# Approximate values from a learned model for known or invented materials

formula	space group	system	method	result
B1 Co1 O3	C2/c	-	ML-r2SCAN meta-GGA	isotropic average of the lattice thermal conductivity tensor at 300 K without isotopic disorder (phonon Boltzmann equation, r2SCAN meta-GGA) 67 W/m·K
Cd2 Co1 Cr3 Se8	R3̄m	for T = 300 K	ML-r2SCAN meta-GGA	κ_L (isotopically pure) 8.1 W/m·K